Surrogate-model predictions

diamond cubic Si, interstitial vanadium atom next to an interstitial Cl atom by surrogate HSE06 hybrid DFT (remark: shallow levels aren't counted) -> transition level above valence band (+1/0) 0.73 eV
3C-CSi (#216), interstitial Li atom next to substitutional Se on the Si site by surrogate HSE06 hybrid DFT (remark: shallow levels aren't counted) -> transition level above valence band (+3/+2) 1.08 eV